A fitted model's guesses for known or invented materials (not calculations)

Q: What does ML-r2SCAN meta-GGA give for V4B3N (space group Cmcm)?
A: The plasma energy in r2SCAN is 3.4 eV.

Q: What does ML-r2SCAN meta-GGA give for LaNi$_{4}$CuGa$_{2}$ (space group R$\bar{3}$m)?
A: The plasma frequency is 4.3 eV.